Surrogate-model predictions

ML-predicted HSE06 gives a single Ge atom replacing Ga next to an extra Co atom between lattice sites in beta-Ga2O3 (C2/m) (remark: shallow levels aren't counted) a ε(+2/0) measured down from the conduction band edge of 0.14 eV.

surrogate HSE06 gives the La_W-Mg_W complex in bulk 2H-WSe2 (remark: shallow levels aren't counted) a ε(0/-1) measured down from the conduction band edge of 0.9 eV.

ML-predicted HSE06 predicts that a single Ta atom replacing Hf in the first coordination shell of P on the O sublattice in polar orthorhombic HfO2 (remark: shallow levels aren't counted) has a transition level below conduction band (0/-1) of 1.19 eV.

ML-HSE06 gives a complex of Mn at an Al site and a Ti atom occupying an Al site in α-Al2O3 (R-3c) (remark: shallow levels aren't counted) a charge transition level (+3/+2) below the conduction band minimum of 7.82 eV.

ML-estimated HSE06 predicts that substitutional Ag on the Si site adjacent to one Sc atom in place of a host Si atom in diamond cubic Si (remark: shallow levels aren't counted) has a transition level below conduction band (0/-1) of 0.35 eV.

surrogate HSE06 predicts that Al on W's site next to In on W's site in 2H-WS2 (P63/mmc) (remark: shallow levels aren't counted) has a transition level below conduction band (-2/-3) of 0.58 eV.

surrogate HSE06 gives N on O's site next to interstitial Cr in wurtzite ZnO (remark: shallow levels aren't counted) an energy of the +3/+2 transition below the conduction band bottom of 2.33 eV.

ML-predicted HSE06 gives Mg at a site normally held by C next to one F atom in an interstitial position in cubic diamond (C) (remark: shallow levels aren't counted) a ε(-1/-2) measured down from the conduction band edge of 1.39 eV.